Values estimated by a neural network for materials that may not exist (not calculations)

ML-r²SCAN+rVV10 run on In4AlSb5 (R3m), at 300 K finished: isotope-pure lattice thermal conductivity (LTC) = 10.9 W m-1 K-1
ML-r²SCAN+rVV10 run on La3YS6 (R-3, #148) (remark: without LO-TO splitting) finished: highest Γ-point phonon frequency = 324 cm⁻¹
ML-HSE06 + SOC run on InxAl1−xP (x = 0.75)/GaAs1−xPx (x = 0.125) heterojunction on a (001) GaSb substrate (remark: this method failed a lab check) finished: ΔEv (In0.75Al0.25P relative to GaAs0.875P0.125) = -0.58 eV
ML-r²SCAN with HSE06 band edges run on Li3FeAl2O6 (C2/m, #12), iron-site vacancy, in the growth that favours it most (remark: further charges may be stable) finished: formation energy for EF in the middle of the band gap = 2.84 eV
ML-r²SCAN+rVV10 run on CsLi4ScV3F14 (C2/c, #15), (100)-oriented surface finished: ionisation energy = 2.64 eV
ML-r²SCAN with HSE06 band edges run on Mg2SiGeO6 (Fm-3m, #225), germanium-site copper (remark: further charges may be stable) finished: transition level ε(0/+1) measured from the VBM = 0.91 eV
ML-r²SCAN+rVV10 on a learned potential's paths run on C6H16FeN2O6P2 (P-1), H migration by the interstitial mechanism, charge: 2, path: the easiest finished: diffusion barrier = 0.62 eV
ML-HSE run on SrSiTeO6 (P312, #149), (0001)-oriented surface, from the bulk band edges finished: ionisation energy = 5.21 eV